# Neural-network predictions for real and hypothetical materials

Calculations on FrLiSe2O7 in P-1, triclinic with ML-DFT-r2SCAN yield an electronic part of the relative permittivity at the r²SCAN level of 2.55.